Values estimated by a neural network.

We ran ML-r²SCAN with HSE06 band edges on PdSn4 on GaAs(001) (remark: this method failed a lab check) and found that its p-type Schottky barrier height is 0.54 eV.
When GaAs(110) contacted by Sm is calculated with ML-r²SCAN with HSE06 band edges (remark: this method failed a lab check; 4f levels left out), the p-type Schottky barrier height is 0.76 eV.
We ran ML-r²SCAN with HSE06 band edges on 4H-SiC(000-1) contacted by ReSi (remark: this method failed a lab check) and found that its p-type Schottky barrier height is 1.70 eV.
When O-terminated diamond(001) contacted by TiSb2 is calculated with ML-r²SCAN with HSE06 band edges (remark: this method failed a lab check), the p-type Schottky barrier height is 2.34 eV.
We ran ML-r²SCAN with HSE06 band edges on Cd2SeTe(001) contacted by Mo3Ga (remark: this method failed a lab check) and found that its p-type Schottky barrier height is 0.97 eV.
When ZnSe(001) contacted by TaRu is calculated with ML-r²SCAN with HSE06 band edges (remark: this method failed a lab check), the p-type Schottky barrier height is 1.16 eV.
We ran ML-r²SCAN with HSE06 band edges on AlSb(001) contacted by Ir2Si (remark: this method failed a lab check) and found that its p-type Schottky barrier height is 0.52 eV.
When LaOs2 on GaAs(110) is calculated with ML-r²SCAN with HSE06 band edges (remark: this method failed a lab check), the p-type Schottky barrier height is 0.68 eV.
When YNi3 on 4H-SiC(0001) is calculated with ML-r²SCAN with HSE06 band edges (remark: this method failed a lab check), the p-type Schottky barrier height is 1.73 eV.
We ran ML-r²SCAN with HSE06 band edges on 3C-SiC(001) contacted by Mg (remark: this method failed a lab check) and found that its p-type Schottky barrier height is 1.85 eV.
When O-terminated diamond(001) contacted by Ni2P is calculated with ML-r²SCAN with HSE06 band edges (remark: this method failed a lab check), the p-type Schottky barrier height is 2.21 eV.
We ran ML-r²SCAN with HSE06 band edges on ZnO(0001) contacted by NiSb (remark: this method failed a lab check) and found that its p-type Schottky barrier height is 2.77 eV.
When 4H-SiC(0001) contacted by Co is calculated with ML-r²SCAN with HSE06 band edges (remark: this method failed a lab check), the p-type Schottky barrier height is 1.60 eV.
We ran ML-r²SCAN with HSE06 band edges on PtTe2 on ZnTe(110) (remark: this method failed a lab check) and found that its p-type Schottky barrier height is 0.59 eV.
When H-terminated diamond(111) contacted by Hf2Si is calculated with ML-r²SCAN with HSE06 band edges (remark: this method failed a lab check), the p-type Schottky barrier height is 0.71 eV.
We ran ML-r²SCAN with HSE06 band edges on 4H-SiC(000-1) contacted by VPt (remark: this method failed a lab check) and found that its p-type Schottky barrier height is 2.01 eV.
When ZrIr2 on H-terminated diamond(111) is calculated with ML-r²SCAN with HSE06 band edges (remark: this method failed a lab check), the p-type Schottky barrier height is 1.27 eV.
When Fe on 6H-SiC(000-1) is calculated with ML-r²SCAN with HSE06 band edges (remark: this method failed a lab check), the p-type Schottky barrier height is 1.82 eV.
When CdTe(110) contacted by Pt3Zn is calculated with ML-r²SCAN with HSE06 band edges (remark: this method failed a lab check), the p-type Schottky barrier height is 1.03 eV.
When TiAl on Ge(001) is calculated with ML-r²SCAN with HSE06 band edges (remark: this method failed a lab check), the p-type Schottky barrier height is 0.20 eV.
When Si(001) contacted by ErPt3, with segregated La is calculated with ML-r²SCAN with HSE06 band edges (remark: this method failed a lab check; 4f levels left out), the p-type Schottky barrier height is 0.61 eV.
We ran ML-r²SCAN with HSE06 band edges on Ge(110) contacted by AuCu3 (remark: this method failed a lab check) and found that its p-type Schottky barrier height is 0.06 eV.
When 3C-SiC(001) contacted by Ta2AlC is calculated with ML-r²SCAN with HSE06 band edges (remark: this method failed a lab check), the p-type Schottky barrier height is 2.00 eV.
We ran ML-r²SCAN with HSE06 band edges on Ti3Pt5 on InGaP2(110) (remark: this method failed a lab check) and found that its p-type Schottky barrier height is 0.96 eV.
When Ti3Ga on InGaP2(110) is calculated with ML-r²SCAN with HSE06 band edges (remark: this method failed a lab check), the p-type Schottky barrier height is 1.04 eV.
When β-Ga2O3(010) contacted by Nb3Au is calculated with ML-r²SCAN with HSE06 band edges (remark: this method failed a lab check), the p-type Schottky barrier height is 4.00 eV.
When AlAs(110) contacted by Pd3Sn is calculated with ML-r²SCAN with HSE06 band edges (remark: this method failed a lab check), the p-type Schottky barrier height is 1.06 eV.
We ran ML-r²SCAN with HSE06 band edges on 4H-SiC(000-1) contacted by La3S4 (remark: this method failed a lab check) and found that its p-type Schottky barrier height is 1.04 eV.
We ran ML-r²SCAN with HSE06 band edges on SiGe(110) contacted by Be (remark: this method failed a lab check) and found that its p-type Schottky barrier height is 0.45 eV.
We ran ML-r²SCAN with HSE06 band edges on YIr on F-terminated diamond(001) (remark: this method failed a lab check) and found that its p-type Schottky barrier height is 4.66 eV.
When 3C-SiC(110) contacted by Lu3Si5 is calculated with ML-r²SCAN with HSE06 band edges (remark: this method failed a lab check), the p-type Schottky barrier height is 1.67 eV.
We ran ML-r²SCAN with HSE06 band edges on AlGaN2(0001) contacted by Cr (remark: this method failed a lab check) and found that its p-type Schottky barrier height is 2.64 eV.